Machine-learning estimates, not calculations

When a film of P6₃/mmc Co(0001) on Pnma SrCaSn(001) is calculated with estimated r2SCAN+rVV10 (remark: this method failed a lab check: work of separation), the interface separation energy is 1.96 J/m^2.
When a film of P6₃/mmc PtSb(101̄1) on P4/nmm Bi₂OS₂(001) is calculated with estimated r2SCAN+rVV10 (remark: this method failed a lab check: work of separation), the interface separation energy is 0.73 J/m^2.
We ran estimated r2SCAN+rVV10 on a film of Fm3̄m Ir₂P(111) on P4/mmm NbRu(111) and found that its interface separation energy is 5.09 J/m^2.
When a film of Fd3̄m YIr₂(111) on Ccce AuSn₄(010) is calculated with estimated r2SCAN+rVV10, the interface separation energy is 3.13 J/m^2.
When a film of P6₃/mmc NbSe₂(0001) on Cmmm Ta₅B₆(111) is calculated with estimated r2SCAN+rVV10, the interface separation energy is 1.67 J/m^2.
We ran estimated r2SCAN+rVV10 on a film of Pm3̄m YbPd(110) on P6/mmm ThIr₅(112̄1) and found that its interface separation energy is 3.05 J/m^2.
We ran estimated r2SCAN+rVV10 on a film of Im3̄m Cs(110) on Pnma GdAlO₃(100) (remark: this method failed a lab check: work of separation) and found that its interface separation energy is 0.61 J/m^2.
When a film of Pmmn TaNi₃(010) on C2/m HgCdO₂(010) is calculated with estimated r2SCAN+rVV10 (remark: this method failed a lab check: work of separation), the interface separation energy is 3.25 J/m^2.
When a film of P6̄m2 WC(101̄0) on R3̄m LiRhO₂(101̄4) is calculated with estimated r2SCAN+rVV10 (remark: this method failed a lab check: work of separation), the interface separation energy is 2.91 J/m^2.
We ran estimated r2SCAN+rVV10 on a film of P4/nmm LaOCl(001) on F4̄3m InSb(100) and found that its interface separation energy is 0.22 J/m^2.
We ran estimated r2SCAN+rVV10 on a film of Fm3̄m PbS(110) on P2₁/c As₂Se₃(010) and found that its interface separation energy is 0.4 J/m^2.
When a film of R3̄m KTbS₂(101̄4) on Pbcn CaB₂O₄(001) is calculated with estimated r2SCAN+rVV10, the interface separation energy is 0.46 J/m^2.
We ran estimated r2SCAN+rVV10 on a film of R3̄m Al₄C₃(0001) on F4̄3m CuI(111)A and found that its interface separation energy is 0.41 J/m^2.
When a Rh(111)/WO₃(1̄01) (monoclinic tungsten trioxide structure) stack is calculated with estimated r2SCAN+rVV10 (remark: this method failed a lab check: a work of adhesion's change between two substrates), the work of interfacial separation per unit area is 0.78 J/m^2.
We ran estimated r2SCAN+rVV10 on a film of R3̄m CuGaO₂(011̄2) on Fm3̄m BaSe(100) and found that its interface separation energy is 0.6 J/m^2.
We ran estimated r2SCAN+rVV10 on a TiAl(101)/HfSi(210) (FeB structure) stack (remark: this method has passed no lab check, and failed one on pairs that react) and found that its work of interfacial separation per unit area is 3.04 J/m^2.
We ran estimated r2SCAN+rVV10 on a film of Fm3̄m Cu(100) on I4/m Nb₅Se₄(100) and found that its interface separation energy is 0.96 J/m^2.
We ran estimated r2SCAN+rVV10 on Fm-3m Ag(111) on Cmcm CaTi2O4(001) and found that its interface separation energy is 1.48 J/m^2.
When P6/mmm ScB2(10-11) on P21 Te2O5(100) is calculated with estimated r2SCAN+rVV10 (remark: this method failed a lab check: work of separation), the interface separation energy is 4.62 J/m^2.
We ran estimated r2SCAN+rVV10 on a film of C2/m Ni₃Sn₄(001) on P6₃/mmc MnBi(101̄0) and found that its interface separation energy is 1.25 J/m^2.
When a film of P6/mmm TaB₂(101̄2) on R3̄m Y₂C(0001) is calculated with estimated r2SCAN+rVV10, the interface separation energy is 3.01 J/m^2.
We ran estimated r2SCAN+rVV10 on a V(110)/YTaO₄(010) (M′-fergusonite structure) stack (remark: this method failed a lab check: a work of adhesion's change between two substrates) and found that its work of interfacial separation per unit area is 2.1 J/m^2.
We ran estimated r2SCAN+rVV10 on a film of F4̄3m GaAs(100) on I4/mmm SnF₄(001) and found that its interface separation energy is 1.03 J/m^2.
We ran estimated r2SCAN+rVV10 on a film of Cmc2₁ BaZnF₄(010) on Fd3̄m ZnGa₂O₄(110) and found that its interface separation energy is 0.83 J/m^2.